Machine-learning estimates, not calculations

## face-centered cubic Pd(111)/orthorhombic Ba₂ZnAs₂(110) stack
estimated r2SCAN+rVV10 results
remark: this method failed a lab check: work of separation
work of interfacial separation: 1.59 J/m^2

## trigonal Ta₂C(0001)/rhombohedral TlErS₂(0001) stack
estimated r2SCAN+rVV10 results
remark: this method failed a lab check: work of separation
work of interfacial separation: 1.15 J/m^2

## CuAu-type NbIr(110)/orthorhombic V₆Si₅(011) stack
estimated r2SCAN+rVV10 results
work of interfacial separation: 4.6 J/m^2

## body-centered cubic Li(111)/orthorhombic BaZnF₄(010) stack
estimated r2SCAN+rVV10 results
remark: this method failed a lab check: work of separation
work of interfacial separation: 0.82 J/m^2

## tetragonal WB(001)/C49 ZrSi₂(001) stack
estimated r2SCAN+rVV10 results
work of interfacial separation: 3.22 J/m^2

## cubic MgPd(110)/α-Ti₃SiC₂(101̄2) stack
estimated r2SCAN+rVV10 results
work of interfacial separation: 2.59 J/m^2

## Nb(110) on a V-ended V₃Si(111) (A15 type) substrate
estimated r2SCAN+rVV10 results
remark: this method has passed no lab check, and failed one on pairs that react
work of separation (WoS): 4.35 J/m^2

## Fddd InOF(011) on I41/amd GdVO4(100)
estimated r2SCAN+rVV10 results
work of interfacial separation: 1.34 J/m^2